Values estimated by a neural network for materials that may not exist (not first-principles results)

formula; theory; remark; unrelaxed work of separation [J/m²]
RhY in contact with a-Al2O3; ML-r2SCAN; a learned potential made the glass; 2.72